Estimates, from a fitted model

Each compound, then its ML-estimated effective mass of electrons [m0]
Ba3 Ga2 Gd1 N5 = 0.379
Sr0.97La0.03SnS3 = 0.65
B2Sb5 = 0.309
Zn0.8Hg0.2Ga2Se4 = 0.157
EuLa2O4 = 0.94
Cd6 In10 Te21 = 0.119
Al2Fe2.92Co0.08Si3 = 2.69